| Formula | Symmetry | Functional | Surface energy per unit area [J/m2] |
|---|---|---|---|
| Sm3InO (111) | Pm-3m | ML-r²SCAN+rVV10 | 1.34 |